Predictions of a model fitted to DFT for possibly hypothetical materials (not first-principles results).

tetragonal Zn₅Cu₄V (P4/mmm)
functional: ML-r2SCAN meta-GGA
wavelength of the reflectance dip: 500 nm